Surrogate-model predictions

ML-HSE predicts that Na at the B position adjacent to C at the B position (Na<sub>B</sub>–C<sub>B</sub>) in zinc-blende BN has an E<sub>bind</sub> (C<sub>B</sub> (q = +1) + Na<sub>B</sub> (q = -2) ⇌ (C<sub>B</sub>-Na<sub>B</sub>) (q = -1), positive means attraction) of 1.99 eV.